Surrogate-model predictions (not calculations)

Task: estimate the ML-r2SCAN+rVV10 result for Al2FeTe10S in P-1 (temperature: 300).
Answer: direction-averaged phonon thermal conductivity of the isotopically pure crystal at 300 K from the Boltzmann transport equation with r2SCAN 1.27 W m⁻¹ K⁻¹

Q: What does ML-DFT (r2SCAN) give for monoclinic BaWN3 in P2_1/c?
A: The direction-averaged phonon thermal conductivity of the isotopically pure crystal at 300 K from the Boltzmann transport equation with r2SCAN is 2.85 W m⁻¹ K⁻¹.

Task: estimate the ML-DFT (r2SCAN) result for monoclinic CuMgScSe3 in P2_1/m.
Answer: direction-averaged phonon thermal conductivity of the isotopically pure crystal at 300 K from the Boltzmann transport equation with r2SCAN 1.78 W m⁻¹ K⁻¹

Q: What does ML-DFT (r2SCAN) give for triclinic Sr4YMg2Zn3P7 in P1 (T = 300 K)?
A: The lattice thermal conductivity κ_l in the absence of isotopic disorder is 2.41 W m⁻¹ K⁻¹.

Task: estimate the ML-DFT (r2SCAN) result for orthorhombic Ta2O2(SO4)3 in Pna2_1.
Answer: direction-averaged phonon thermal conductivity of the isotopically pure crystal at 300 K from the Boltzmann transport equation with r2SCAN 0.86 W m⁻¹ K⁻¹

Q: What does ML-r2SCAN+U give for Rb3K2ReO6 in C2/m (at 300 K)?
A: The lattice thermal conductivity κ_l in the absence of isotopic disorder is 1.45 W m⁻¹ K⁻¹.

Task: estimate the ML-DFT (r2SCAN) result for PbUO4 in P21/m.
Answer: direction-averaged phonon thermal conductivity of the isotopically pure crystal at 300 K from the Boltzmann transport equation with r2SCAN 2.19 W m⁻¹ K⁻¹

Task: estimate the ML-DFT (r2SCAN) result for orthorhombic NaAgCO3 in Ibca (T = 300 K).
Answer: lattice thermal conductivity κ_l in the absence of isotopic disorder 1.83 W m⁻¹ K⁻¹